Estimated by a model fitted to DFT

Formula, Symmetry, Case, Functional, Migration energy [eV]
SiC, P63mc, "F_Si with a neighbouring V_Si in charge state +1, 4H", surrogate r2SCAN, 6.74